About these data: all values are estimated by a machine-learned model of the named method and are neither calculated nor measured. Some random noise has been added.

The pairing energy (neutral defects, isolated defects minus complex) that ML-HSE06 assigns to a complex of the boron interstitial and the manganese interstitial in α-germanium is 2.59 eV.
In this work, the binding energy Eb for neutral pair from neutral constituents (isolated defects minus complex) for the vacancy–Sc complex (V_P–Sc_i) in zinc-blende InP at the ML-HSE06 level is 1.76 eV.
With ML-r²SCAN, the best-site segregation energy (interface minus semiconductor interior) for interstitial tantalum at the buried interface of WGe2 (MoSi2 type)-covered Si(110) (remark: an idealized interface) is -1.97 eV.
As for Mn at the Si position adjacent to Nb at the Ge position in zinc-blende Si0.5Ge0.5 (ordered mixed crystal), the binding energy Eb for neutral pair from neutral constituents (positive means attraction) with ML-HSE06 comes out at about 2.8 eV.
With exchange and correlation described by ML-HSE06, the stepwise interstitial binding energy for the complex formed when a single boron interstitial joins a vacant site bordered by one Ge in substitutional positions in elemental silicon (remark: all defects neutral) is 7.51 eV.
Going by ML-HSE06, the binding energy (positive if they attract) (between neutral defects) for a nearest-neighbor Be_Si–F_i pair in zircon-type ZrSiO4 should be 2.11 eV.
Within the ML-HSE06 approximation, the E_bind (neutral defects, energy released on pairing) for the complex formed by a Cl interstitial defect and a Na interstitial defect in zinc-blende ZnSe takes the value 2.1 eV.
Question: For an interface between HfGa2 (relaxed from COD 1522868) and Ge(001) containing carbon on the Ge sublattice (remark: an idealized interface), what is the segregation energy (final minus initial energy as the dopant leaves the semiconductor interior for the best interface site) in ML-r²SCAN? Answer: -1.2 eV.
Note on a Zr–Se defect pair (Zr_i–Se_O) in monoclinic InGaZnO4 (IGZO) (P2/m, ordered alloy phase): binding energy (positive if they attract) (between neutral defects) with ML-HSE06 is -0.5 eV.
The predicted relaxed work of adhesion for a film of Au(001) on HfO2(-111) (baddeleyite type) with 5.7e14 atoms/cm² of oxygen at the interface (remark: not checked against measurements), using ML-r²SCAN, is 0.58 J m⁻².
